Predictions of a model fitted to DFT for known or invented materials (not first-principles results):

We ran ML-r2SCAN+rVV10 on Mg2In2Se5 in P-3m1 and found that its universal anisotropy index A^U is 1.06.
We ran ML-r2SCAN on Li6AsSe5I in Cc, No. 9 and found that its polaron effective mass m*p (electron) is 0.53 mₑ.